Estimated by a model fitted to DFT

estimated HSE06 predicts that a manganese atom at an interstitial site beside a vacant oxygen site in rock-salt MgO (remark: shallow levels aren't counted) has a depth of the +5/+4 level below the CBM of 5.78 eV. ML-estimated HSE06 gives the C-on-Ga substitution with one Na atom in an interstitial position as its nearest neighbour in zinc-blende GaSb (remark: shallow levels aren't counted) a transition level below conduction band (+2/0) of 0.49 eV. estimated HSE06 predicts that Fe at a site normally held by Hf adjacent to Mn at a site normally held by Hf in HfZrO4 (Pc) (an ordered alloy) (remark: shallow levels aren't counted) has a distance of the +4/+3 level below the conduction band of 5.36 eV. surrogate HSE06 predicts that a nearest-neighbor pair of a Ga atom at an interstitial site and Fe replacing a Ga atom in wurtzite GaN (remark: shallow levels aren't counted) has a charge transition level (+3/+2) below the conduction band minimum of 2.6 eV. ML-estimated HSE06 gives the Ca_Si-S_O pair in α-quartz SiO2 (P3221) (remark: shallow levels aren't counted) a 0/-1 transition level relative to the CBM (downward) of 3.92 eV. ML-HSE06 predicts that a defect pair of a vanadium interstitial defect and a Mo substitutional on Al in theta-Al₂O₃ (remark: shallow levels aren't counted) has a charge-state transition level (-/2-) under the CBM of 0.25 eV. ML-predicted HSE06 gives interstitial Cu next to interstitial H in zinc-blende GaAs (remark: shallow levels aren't counted) a distance of the +2/0 level below the conduction band of 0.98 eV. estimated HSE06 gives the Si-on-In substitution directly beside the In vacancy in crystalline InGaZnO4, with Ga and Zn ordered in rows (remark: shallow levels aren't counted) an energy of the -1/-2 transition below the conduction band bottom of 1.7 eV. ML-HSE06 gives the nearest-neighbour configuration of Co at an interstitial site and Na at a site normally held by Hf in polar orthorhombic HfO2 (remark: shallow levels aren't counted) a depth of the -1/-2 level below the CBM of 2.51 eV. surrogate HSE06 gives the Zn_Si-Fe_i complex in diamond cubic Si (Fd-3m) (remark: shallow levels aren't counted) a 0/-1 transition level relative to the CBM (downward) of 0.51 eV. surrogate HSE06 gives a nearest-neighbor pair of substitutional Zn on the Sn sublattice and Sr in place of one Sn atom in rutile SnO2 (P42/mnm) (remark: shallow levels aren't counted) a transition level below conduction band (-1/-2) of 1.29 eV. ML-estimated HSE06 predicts that the In_Ti-Cr_i complex in rutile TiO2 (remark: shallow levels aren't counted) has a +2/+1 level below the conduction band minimum of 1.66 eV. surrogate HSE06 gives a nearest-neighbor pair of a N atom occupying a C site and a Cl_C substitution in 4H-SiC (remark: shallow levels aren't counted) a 0/-1 level below the conduction band minimum of 0.03 eV.